Q: What does ML-DFT-r2SCAN give for Ni₃Si₂Zn [P1, No. 1]?
A: The DOS at the Fermi level is 0.289 per eV per atom.